| Compound | Space group | System | Functional | Remark | Transition level above valence band (0/-1) [eV] |
|---|---|---|---|---|---|
| Na5Pr4Si4O16F | I-4, tetragonal | missing Na atom | ML-r²SCAN with HSE06 band edges | further charges may be stable; 4f levels left out | 1.3 |
| WOBr4 | I4 | Tb on W's site | ML-DD-RSH-CAM | further charges may be stable; 4f levels left out | 0.5 |
| ZnAlAsS | R3m, rhombohedral | substitutional Ni on the Al site | ML-HSE06 | further charges may be stable | 0.6 |
| Ca2Al2Hf2O9 | Pbcn, orthorhombic | substitutional Li on the Ca site | ML-DD-RSH-CAM | further charges may be stable | 2.4 |
| Sr3Ag2HgAsP15 | Pc, monoclinic | interstitial P | ML-r²SCAN with HSE06 band edges | further charges may be stable | 0.8 |
| Ag2HgGeS4 | P-6c2, hexagonal | substitutional Co on the Hg site | ML-HSE06 | further charges may be stable | 1.4 |
| chalcopyrite ZnSiSb2 | - | Zn-on-Sb antisite defect | ML-DD-RSH-CAM | further charges may be stable | 0.3 |
| CaCuP | P6_3/mmc, hexagonal | substitutional Li on the Ca site | ML-HSE06 | further charges may be stable | 0.0 |
| Ca6TiO8 | Fm-3m, cubic | interstitial O | ML-HSE06 | further charges may be stable | 3.3 |
| antarcticite (CaCl2·6H2O) | - | missing H atom | ML-r²SCAN+rVV10 with HSE06 band edges | further charges may be stable | 1.7 |
| PbCu2O2 | I41/amd | interstitial O | ML-r²SCAN with HSE06 band edges | further charges may be stable | 0.7 |
| ordered Ga0.5Al0.5P | P-4m2, tetragonal | substitutional Zn on the Ga site | ML-r²SCAN with HSE06 band edges | further charges may be stable | 0.1 |
| Mg2CdZnSe4 | I-42m, tetragonal | substitutional Li on the Cd site | ML-r²SCAN with HSE06 band edges | further charges may be stable | 0.6 |
| Be2ZnP6 | P2_1/c, monoclinic | missing P atom | ML-r²SCAN+rVV10 with HSE06 band edges | further charges may be stable | 1.1 |
| ordered Al0.25Ga0.75N | P-43m, cubic | missing Ga atom | ML-r²SCAN with HSE06 band edges | further charges may be stable | 1.7 |
| Bi2Cr3O12 | P2_1/c, monoclinic | Bi-on-Cr antisite defect | ML-r²SCAN with HSE06 band edges | further charges may be stable | 1.3 |